| Formula | Space group | System | Theory | Remark | Formation energy with the Fermi level at midgap [eV] |
|---|---|---|---|---|---|
| cubic boron oxide (B₂O₃) | Ia3̄ | missing O atom (v(O)), in the growth that favours it most | ML-r2SCAN with HSE06 band edges | further charges may be stable | 2.2 |
| trigonal hafnium disulfide (HfS₂) | P3̄m1 | I-for-S substitution (I(S)), in the growth that favours it most | ML-r2SCAN+rVV10 with HSE06 band edges | further charges may be stable | 0.4 |